Ba2PrTi9P2N6 (R3m) by ML-GGA-PBEsol -> formation energy -1.38 eV per atom
Ag2HgGeS4 (Pc), (010) surface by ML-r2SCAN+rVV10 -> ionization energy 5.95 eV
VN on Ga2AsP(001) by ML-r²SCAN -> interface energy 0.95 J/m²
orthorhombic Ca4MnTiO8 (Cmmm, orthorhombic) by ML-r2SCAN+U -> predicted band gap 2.21 eV
TiGa3(101)/Ba2CaWO6(110) stack by ML-r2SCAN+rVV10 with HSE06 band edges (remark: this method failed a lab check) -> electron barrier 0.58 eV
I4/mmm Ba4Sb2O(001) on P4/nmm LaCuOSe(102) by ML-r2SCAN+rVV10 with HSE06 band edges -> valence offset (film less substrate) 0.74 eV
In0.3125Ga0.6875As0.4375P0.5625/In0.375Al0.625As on InAs0.0625P0.9375(001) by ML-HSE06 + SOC (remark: this method failed a lab check) -> hole barrier from the first layer into the second 0.25 eV
non-crystalline arsenic-selenium (12 at.% As and 88 at.% Se) by ML-HSE (remark: a learned potential made the glass) -> predicted gap without tail states 2.17 eV